Neural-network predictions:

We ran ML-DFT (r2SCAN) on the point defect V_S[0] in hexagonal Cu2BeGeS4 (space group P6_3/mcm) (sulfur chemical potential at its upper limit) and found that its defect formation enthalpy ΔHf is 2.04 eV.
We ran ML-r2SCAN+rVV10 on triclinic Ca2Zr5Ge2N6F10 (space group P-1) and found that its rigidity modulus is 43.8 GPa.
When amorphous SiO2/HfO2 with a mixed-oxide dipole layer (50% Pa, 50% Sr) is calculated with ML-DFT (r2SCAN) (remark: a learned potential made the glass; this method failed a lab check; the HfO2 is largely crystalline), the change in threshold voltage is -0.563 V.
We ran ML-r2SCAN+rVV10 with HSE06 band edges on tetragonal MnGa(001)/cubic BaS(100) (remark: this method failed a lab check) and found that its n-type barrier height is 0.33 eV.